None of the values below was calculated or measured; each is a machine-learned estimate of what the named method would yield. Some random noise has been added.

Here the defect-pair binding energy (all species neutral, positive for attraction) for a pair of adjacent defects in monolayer WS2 comprising substitutional H on the S site and P on the S sublattice is given by ML-predicted HSE06 as 1.3 eV.
In the case of a single Mg atom replacing Si at the interface of Sc2Pt (relaxed from COD 2106085) on Si(001) (remark: an idealized interface), the energy of segregation (dopant at the optimal interface site minus dopant in the semiconductor) from ML-predicted r2SCAN is -3.3 eV.
The ML-predicted HSE06 functional places the neutral binding energy (referenced to the two isolated neutral defects, positive if pairing is favoured) for an extra Ta atom between lattice sites adjacent to the W_Ce substitutional defect in CeO2 at about 0.9 eV.
The entry for the Cd(0001)/baddeleyite-type ZrO2(111) junction incorporating 1.3e15 atoms/cm² of O (remark: not checked against measurements) records the ML-predicted r2SCAN relaxed work of separation (impurity left on the energetically preferred surface) as 0.0 J/m2.
Within the ML-predicted r2SCAN+rVV10 approximation, the separation energy per unit area (after relaxation, impurity kept on the side that minimizes the energy) for rock salt-type TiC(110) coated with NiAl(110), with 6.3 atoms of N per square nanometre at the boundary (remark: this method has passed no lab check, and failed one on pairs that react) takes the value 3.27 J/m².
[ML-predicted r2SCAN+rVV10] The work of separation after relaxation for a layer of Pb(001) on a substrate of TaSi2(11-21) (C40 structure) with 6.1 F atoms per square nanometre sandwiched between them (remark: this method has passed no lab check, and failed one on pairs that react) is 0.8 J/m².
In the case of an interface between PtSn2 and Si(001) containing Sc at an interstitial site (remark: an idealized interface), the segregation energy (negative when the best interface site is more stable than a site inside the semiconductor) from ML-predicted r2SCAN is -2.56 eV.
For the binding energy (drop in energy from two distant neutral defects to one neutral pair) of the nearest-neighbour configuration of an extra W atom between lattice sites and Ta substituting for Zr in zircon, ZrSiO4, ML-predicted HSE06 yields 0.7 eV.
The value we adopt for the ML-predicted HSE06 attachment energy (one extra neutral interstitial joining a neutral cluster, positive if bound) of the vacancy-centred As2V cluster in germanium with B at an interstitial site attached is about 4.1 eV.
Question: For the Sb-on-Si substitution located at the Si(111)/Ti2Ga3 (relaxed from COD 1522704) boundary (remark: an idealized interface), what is the dopant segregation energy in ML-predicted r2SCAN? Answer: -0.73 eV.
The ML-predicted r2SCAN+rVV10 work of separation after relaxation for Ag(001) bonded to Nb2O5(111) (B-type pentoxide structure) with Zr at 6.0 atoms per nm² in between (remark: this method failed a lab check: a work of adhesion's change between two substrates) is about 1.5 J/m2.
Estimated binding energy (separated minus paired, all defects neutral) for substitutional Ni on the Si site adjacent to substitutional vanadium in silicon (ML-predicted HSE06): 2.28 eV.
The ML-predicted r2SCAN+rVV10 prediction for the work of separation after relaxation of Ru(0001) on litharge-type PbO(001) with 4.2 atoms/nm² of H trapped beneath the film (remark: this method failed a lab check: a work of adhesion's change between two substrates) is 0.9 J/m².
Method: ML-predicted r2SCAN; property: relaxed work of separation (cost per unit area of detaching the film, with the impurity on the more favourable face); structure: the Ni(111)/rutile-type RuO2(100) interface after the addition of F at an areal density of 9.0 nm^-2 (remark: not checked against measurements); value: 1.19 J/m².
For reference, the ML-predicted r2SCAN work of adhesion (energy per area to part the interface into relaxed surfaces, leaving the impurity where the energy is lower) for the interface between Nb(110) and BaO-ended BaTiO3(001) (cubic perovskite structure) containing a sheet density of 1.1e15 F atoms per cm² (remark: not checked against measurements) is about 0.9 J/m².
For reference, the ML-predicted HSE06 defect-pair binding energy for SiGe with Re on the Si sublattice sitting right next to an interstitial N atom (remark: all defects neutral) is 1.89 eV.
The ML-predicted r2SCAN value of the work of separation (relaxed separated slabs minus the joined interface, per unit area, with the impurity on its preferred side) for CuAu(101) on YOF(0001) (rhombohedral oxyfluoride structure) with C at 7.3 atoms per nm² trapped beneath the film (remark: not checked against measurements) is 0.1 J/m2.
